Surrogate-model predictions

| compound | space group | case | functional | remark | result |
|---|---|---|---|---|---|
| polar orthorhombic HfO2 | Pca2_1 | Nb-Ta pair (Nb_Hf–Ta_Hf) | surrogate hybrid DFT (HSE06) | shallow levels aren't counted | transition level (5−/6−) above Ev 5.96 eV |
| monoclinic Ga2O3 | - | H-Li pair (H_i–Li_i) | ML-estimated hybrid DFT (HSE06) | - | pair binding energy (H_i^{•} + Li_i^{•} + 2 e⁻ ⇌ (H_i-Li_i)^{×}, isolated defects minus complex) 0.03 eV |
| SiC | F-43m | diffusion of the I_Si-Vac_Si complex, 3C, singly negative | ML-estimated DFT (r2SCAN) | - | migration barrier 4.47 eV |
| zircon-type ZrSiO4 | - | Br-Re pair (Br_O–Re_Si) | estimated hybrid DFT (HSE06) | - | pair binding energy (neutral pair from neutral constituents, isolated defects minus complex) 1.64 eV |
| monoclinic ZrO2 | - | In-H pair (In_Zr–H_i) | estimated hybrid DFT (HSE06) | - | pair binding energy (In_Zr′ + H_i^{•} ⇌ (In_Zr-H_i)^{×}, isolated defects minus complex) 0.46 eV |
| CaF2 | Fm-3m | migration of the Mo interstitial, fluorite-type, doubly positive | ML-DFT (r2SCAN) | - | migration barrier 2.14 eV |
| Si | - | migration of the Ge interstitial, singly positive | surrogate DFT (r2SCAN) | - | migration barrier 0.79 eV |
| ceria (CeO2) | Fm-3m | La on Ce's site next to interstitial Li | ML-estimated hybrid DFT (HSE06) | shallow levels aren't counted | donor level (+/0) above Ev 0.56 eV |